Calculated results with some random noise added

crystal; symmetry; case; theory; result
zinc oxide; -; interstitial F (F_i) diffusion, singly negative; approximate r2SCAN meta-GGA; migration energy in the (0 0 1) plane 1.04 eV
α-alumina; R-3c; H-Hf pair (H_i–Hf_Al); approximate HSE06 hybrid DFT; (-/2-) charge transition level above the VBM 7.4 eV
monoclinic hafnium oxide; P21/c; vacancy-Sc pair (v_O–Sc_Hf); approximate HSE06 hybrid DFT; (2+/+) charge transition level above the VBM 0.38 eV
silicon; -; F-Te pair (F_i–Te_Si); approximate HSE06 hybrid DFT; binding energy Eb (EF at the VBM, energy released on pairing) 0.18 eV